cubic KZnF3 (110) on a ferroelectric orthorhombic ZrO2 (110) substrate | ML-r2SCAN+rVV10 with HSE06 band edges | valence offset (film less substrate): -1.04 eV
orthorhombic RuAs2 (101) on a monoclinic Zn3Mo2O9 (001) substrate | ML-r2SCAN+rVV10 with HSE06 band edges | valence offset (film less substrate): 2.43 eV
cubic KNiF3 (100) on a tetragonal LaCuOS (001) substrate | ML-r2SCAN+rVV10 with HSE06 band edges | valence offset (film less substrate): -2.98 eV
Fm-3m CaS(100) on P212121 BaSiO3(001) | ML-r2SCAN+rVV10 with HSE06 band edges | valence offset (film less substrate): 2.34 eV
I-42d AgInSe2(101) on R-3m LaCuO2(11-20) | ML-r2SCAN+rVV10 with HSE06 band edges | valence offset (film less substrate): 0.65 eV
tetragonal Ca3BN3 (110) on an orthorhombic SiSe2 (100) substrate | ML-r2SCAN+rVV10 with HSE06 band edges | valence offset (film less substrate): 2.42 eV
Pn-3m Cu2O(111) on P-4m2 HgCdTe2(001) [zincblende (100)] | ML-r2SCAN+rVV10 with HSE06 band edges | valence offset (film less substrate): -0.12 eV
rock-salt NaH (100) on a ferroelectric orthorhombic ZrO2 (100) substrate | ML-r2SCAN+rVV10 with HSE06 band edges | valence offset (film less substrate): 1.35 eV
cubic CdSe (110) on a cubic CaTe (100) substrate | ML-r2SCAN+rVV10 with HSE06 band edges | valence offset (film less substrate): -0.58 eV
orthorhombic TaVO5 (100) on an orthorhombic Rb2PtS2 (001) substrate | ML-r2SCAN+rVV10 with HSE06 band edges | valence offset (film less substrate): -2.84 eV
wolframite InNbO4 (110) on a cubic PbSe (111) substrate | ML-r2SCAN+rVV10 with HSE06 band edges | valence offset (film less substrate): -3.72 eV
rock-salt KF (100) on a rhombohedral CaSnF6 (01-12) substrate | ML-r2SCAN+rVV10 with HSE06 band edges | valence offset (film less substrate): 2.82 eV
P41212 SiO2(001) on F-43m ScNiSb(110) | ML-r2SCAN+rVV10 with HSE06 band edges | valence offset (film less substrate): -4.65 eV
rhombohedral BaTiO3 (11-20) on a hexagonal MoS2 (0001) substrate | ML-r2SCAN+rVV10 with HSE06 band edges | valence offset (film less substrate): -1.51 eV
cubic Si (110) on an orthorhombic BaAu2P4 (001) substrate | ML-r2SCAN+rVV10 with HSE06 band edges | valence offset (film less substrate): -0.01 eV
P21/c La2SiO5(100) on P4/nmm SnO(001) | ML-r2SCAN+rVV10 with HSE06 band edges | valence offset (film less substrate): -2.27 eV